crystal; symmetry; theory; result
Rh3Pd2Cd; C2/m; ML-r2SCAN; atomisation energy per atom 4.3 eV/atom
MnPt2Ni6; C2/m; ML-r2SCAN; density of states at the Fermi level 0.9 per eV per atom